ML estimates for real and hypothetical materials (not calculations).

ML-r²SCAN+rVV10 with HSE06 band edges gives Pa-3 RuSe2(100) on R-3c Al6Ge5(10-11), fit 2 a barrier height for holes going from RuSe2 to Al6Ge5 of -1.0 eV.
ML-HSE06+SOC gives a GaAs0.5625P0.4375/Al0.1875Ga0.8125P heterostructure, (001) orientation, at the in-plane lattice constant of In0.125Al0.875P (remark: this method failed a lab check) a barrier height for holes going from GaAs0.5625P0.4375 to Al0.1875Ga0.8125P of 0.4 eV.
ML-DFT-r2SCAN predicts that Mo4GaZnTi8C in I4mm, tetragonal has an enthalpy of formation of -0.3 eV/atom.
ML-DFT-HSE06 gives Al8Si3Te2O24 in Pmc21, orthorhombic a predicted E_gap of 4.4 eV.
ML-r²SCAN+rVV10 predicts that the GeLi2Te2Se2 (100) surface in P21/c, monoclinic has a surface energy per unit area of 0.2 J/m2.
ML-DFT-r2SCAN gives the amorphous SiO2/HfO2 interface modified by an oxide layer of 50 at.% Hg and 50 at.% Sm on a cation basis (remark: a learned potential made the glass; this method failed a lab check; the HfO2 is largely crystalline) a threshold voltage shift ΔV_th of -0.71 V.
ML-DFT-r2SCAN gives the Fe8Nb3Ti (01-18) surface in R3m, rhombohedral an E_vac − E_F of 4.1 eV.
ML-DFT-HSE06 predicts that LaCuP in I41md has a predicted E_gap of 0.0 eV.
ML-DFT-r2SCAN predicts that the VLaON2 (110) surface in Fmmm, orthorhombic has an ionisation energy of 5.0 eV.
ML-HSE06+SOC predicts that a Ge/ZnS0.125Se0.8125Te0.0625 heterostructure, (001) orientation, at the in-plane lattice constant of Si0.0625Ge0.9375 (remark: this method failed a lab check) has a barrier height for electrons going from Ge to ZnS0.125Se0.8125Te0.0625 of 0.1 eV.
ML-r²SCAN with HSE06's shift gives Se-Te-As-S glass (21 at.% Te, 11 at.% As and 5 at.% S, balance Se) (remark: a learned potential made the glass; this method failed a lab check) a predicted optical band gap E_g from the Tauc plot of 1.1 eV.
ML-DFT-r2SCAN predicts that Pt4Bi3Cu2Sc2Ca3 in Cmcm, orthorhombic has a G-modulus of 34 GPa.
ML-r²SCAN+rVV10 predicts that Cd(0001) deposited on PbF2(110) (remark: this method failed a lab check) has a reversible work per unit area to separate the interface into two free surfaces of 0.4 J/m2.
ML-r²SCAN+rVV10 predicts that ScYS3 in P21/m, monoclinic (remark: without LO-TO splitting) has an ω_max(Γ) of 369 1/cm.
ML-DFT-r2SCAN gives Co-Y-Te glass (14 at.% Y and 10 at.% Te, balance Co) (remark: a learned potential made the glass) a formation energy E_f of 0.0 eV/atom.
ML-DFT-r2SCAN predicts that Sn2HgGaSr in I-4m2, tetragonal has an intraband plasma frequency of 4.5 eV.
ML-DFT-HSE06 gives V2Al4Mg4O15 in Cc, monoclinic a predicted E_gap of 3.8 eV.
ML-DFT-r2SCAN predicts that OsAlBa2O6 in Fm-3m, cubic has an enthalpy of formation of -2.6 eV/atom.
ML-DFT-r2SCAN predicts that aluminum tantalum silicon oxide glass (Al0.79Ta0.12Si0.09O1.665) (remark: a learned potential made the glass) has an energy of formation of -3.1 eV/atom.
ML-DFT-r2SCAN predicts that SmHfF7 in P21/c has a valence-band hole effective mass of 24 mₑ.
ML-DFT-HSE06 gives AlZnSbTe in Cc, monoclinic a predicted E_gap of 2.1 eV.
ML-r²SCAN+rVV10 predicts that SnSr3Se4 in Cmmm, orthorhombic has an electron band mass of 0.4 mₑ.
ML-r²SCAN+rVV10 gives TlAgSr2I6 in Pmc21 an enthalpy of formation of -1.4 eV/atom.
ML-r²SCAN+rVV10 with HSE06 band edges gives monolayer phosphorene on AuAl2(111) (remark: this method failed a lab check) an electron Schottky barrier of 0.4 eV.
ML-DFT-r2SCAN gives ordered Mg0.5Zn4Cd0.5SiP2 in P2/m, monoclinic an enthalpy of formation of -0.2 eV/atom.
ML-DFT-r2SCAN gives BiTa3P6O24 in R3, rhombohedral a bulk modulus K of 56 GPa.
ML-DFT-r2SCAN predicts that PtTiSi in P213, cubic has an α_V/3 at 300 K of 7 10⁻⁶/K.
ML-r²SCAN+rVV10 predicts that Nb-Si-P-H glass (24 at.% Si, 11 at.% P and 9 at.% H, balance Nb, 2.098 g/cm3) (remark: a learned potential made the glass) has a formation energy E_f of -0.4 eV/atom.
ML-r²SCAN+rVV10 predicts that 1L MoSi2N4 on a NiTe2 electrode has a rigid work of separation of 0.3 J/m2.
ML-DFT-r2SCAN gives Au and Sr on each other's sites in SrAuHg4 in P-6 (charge: 0) a formation energy of a close antisite pair of 1.7 eV.
ML-DFT-r2SCAN gives HfRu on AlGaAs2(001) a specific interface energy γ_i of 1.1 J/m2.
ML-DFT-r2SCAN predicts that the CoCu7SrBa7O24 (01-12) surface in R3m, rhombohedral has a surface energy per unit area of 0.7 J/m2.